A fitted model's guesses for real and hypothetical materials:

We ran ML-r²SCAN on the (100) orthorhombic MgP2 surface [Pna21] (from the bulk band edges) and found that its ionization potential (IP) is 4.81 eV.
We ran ML-HSE on the (10-12) surface of BaAg2Se2 [P-3m1] (from the bulk band edges) and found that its ionization potential (IP) is 4.94 eV.
We ran ML-r²SCAN+rVV10 on the (100) orthorhombic dipotassium tritelluride surface [Pnma] (from the bulk band edges) and found that its ionization potential (IP) is 4.85 eV.
When the (001) B-beta caesium tin iodide surface (from the bulk band edges) is calculated with ML-HSE, the ionization potential (IP) is 4.37 eV.
We ran ML-r²SCAN+rVV10 on the (001) monoclinic Ba2GeTe2Se2 surface [P21/m] (from the bulk band edges) and found that its ionization potential (IP) is 3.73 eV.
We ran ML-r²SCAN on the (11-23) surface of Sr3Ca9N8 [R-3] (from the bulk band edges) and found that its ionization potential (IP) is 2.31 eV.
We ran ML-r²SCAN on the (001) triclinic Zr7CoO16 surface [P1] (from the bulk band edges) and found that its ionization potential (IP) is 7.14 eV.
We ran ML-HSE on the (111) orthorhombic NiAgCs2O4 surface [Fdd2] (from the bulk band edges) and found that its ionization potential (IP) is 4.58 eV.
When the (100) monoclinic TaTi6FeO16 surface [C2/m] (from the bulk band edges) is calculated with ML-r²SCAN+U, the ionization potential (IP) is 7.76 eV.
We ran ML-r²SCAN+rVV10 on the (101) triclinic C18H16N2O2 surface [P-1] (from the bulk band edges) and found that its ionization potential (IP) is 5.50 eV.
We ran ML-r²SCAN+rVV10 on the (001) surface of Ge2S3 [Pnma] (from the bulk band edges) and found that its ionization potential (IP) is 5.34 eV.
We ran ML-r²SCAN on the (11-20) hexagonal zinc telluride surface [P63mc] (from the bulk band edges) and found that its ionization potential (IP) is 5.32 eV.
We ran ML-HSE on the (010) triclinic Pt4Cu2Na2O11 surface [P-1] (from the bulk band edges) and found that its ionization potential (IP) is 5.52 eV.
When the (0001) trigonal Co2FeF9 surface [P-3m1] (from the bulk band edges) is calculated with ML-r²SCAN+U, the ionization potential (IP) is 10.75 eV.
When the (001) monoclinic AlGaBiYO6 surface [P21] (from the bulk band edges) is calculated with ML-r²SCAN, the ionization potential (IP) is 5.57 eV.
When the (001) monoclinic ScSr2SbO6 surface [C2/m] (from the bulk band edges) is calculated with ML-HSE, the ionization potential (IP) is 4.88 eV.